- Cu3Bi2Sb2 in Pcca: ML-r²SCAN+rVV10 predicted band gap 0.0 eV
- Zr7AlNi15TlO32 in #8: ML-r²SCAN+U predicted band gap 2.2 eV
- La3NbAlIr intermetallic in #141: ML-DFT (r2SCAN) predicted band gap 0.0 eV
- Na2TeMoS3O12 in #2: ML-DFT (r2SCAN) predicted band gap 1.3 eV
- zinc molybdenum fluoride (ZnMoF6) in #148: ML-r²SCAN+U predicted band gap 1.9 eV
- K2GeTe4 in #14: ML-r²SCAN+rVV10 predicted band gap 1.3 eV
- nickel aluminum germanide (Ni4Al3Ge) in #166: ML-DFT (r2SCAN) predicted band gap 0.0 eV
- Cs3GeSe3 in #15: ML-r²SCAN+rVV10 predicted band gap 2.1 eV
- TiSn in Pnma: ML-DFT-PBEsol predicted band gap 0.0 eV
- scandium nickel boride (ScNi3B2) in #74: ML-DFT (r2SCAN) predicted band gap 0.0 eV
- potassium iridium arsenide (KIr6As4) in #187: ML-DFT (LDA) predicted band gap 0.0 eV
- Pd3Er2Ge4Si in #115: ML-DFT (r2SCAN) (remark: 4f levels left out) predicted band gap 0.0 eV
- scandium praseodymium tin oxide (Sc3PrSn4O14) in #166: ML-DFT (r2SCAN) (remark: 4f levels left out) predicted band gap 3.6 eV
- copper cadmium chloride (CuCdCl4) in #82: ML-DFT (r2SCAN) predicted band gap 1.0 eV
- VCu3Zn2 intermetallic in #123: ML-DFT (r2SCAN) predicted band gap 0.0 eV
- CoNi2Ga3 intermetallic in #164: ML-DFT (r2SCAN) predicted band gap 0.0 eV